Surrogate-model predictions.

According to ML-r²SCAN, SrY$_4$O$_7$ (strontium yttrium oxide) (#31) has a Debye characteristic temperature from the first moment of the phonon spectrum of 572 K.

According to ML-r²SCAN, KNiBrO$_6$ (#149) has a Debye characteristic temperature from the first moment of the phonon spectrum of 786 K.

At the ML-r²SCAN level, Sr$_2$ScAlCd$_2$Ag$_2$O$_8$ (#99) shows a Debye characteristic temperature from the first moment of the phonon spectrum of 549 K.

At the ML-r²SCAN level, Ba3BCNCl2 (Pnma) shows a Debye characteristic temperature from the first moment of the phonon spectrum of 511 K.

According to ML-r2SCAN+rVV10, Ca$_2$Sr intermetallic (#62) has a Debye characteristic temperature from the first moment of the phonon spectrum of 193 K.

At the ML-r²SCAN level, NbCu$_7$ intermetallic (#225) shows a Debye characteristic temperature from the first moment of the phonon spectrum of 318 K.

According to ML-r²SCAN, BaTh(NbO4)2 (C2/c) has a Debye characteristic temperature from the first moment of the phonon spectrum of 649 K.

At the ML-r²SCAN level, ScZn intermetallic (#221) shows a Debye characteristic temperature from the first moment of the phonon spectrum of 293 K.

At the ML-r2SCAN+rVV10 level, Ba$_3$TeSe$_2$ (#164) shows a Debye characteristic temperature from the first moment of the phonon spectrum of 176 K.

According to ML-r2SCAN+rVV10, C5H9Ta2NaO6 (Pm) has a Debye characteristic temperature from the first moment of the phonon spectrum of 1852 K.

At the ML-r2SCAN+rVV10 level, Ce$_4$Te$_3$Se$_3$ (#166) shows a Debye characteristic temperature from the first moment of the phonon spectrum of 205 K.

According to ML-r²SCAN, Pb$_2$O$_3$ (lead oxide) (#14) has a Debye characteristic temperature from the first moment of the phonon spectrum of 470 K.

At the ML-r2SCAN+U level, LiV3O6 (P1) shows a Debye characteristic temperature from the first moment of the phonon spectrum of 761 K.

At the ML-r²SCAN level, BaPaTaO$_6$ (barium protactinium tantalum oxide) (#33) shows a Debye characteristic temperature from the first moment of the phonon spectrum of 595 K.

According to ML-r²SCAN, CaY2PdO6 (P21/c) has a Debye characteristic temperature from the first moment of the phonon spectrum of 650 K.

At the ML-r²SCAN level, CuInTiSe$_3$ (copper indium titanium selenide) (#63) shows a Debye characteristic temperature from the first moment of the phonon spectrum of 246 K.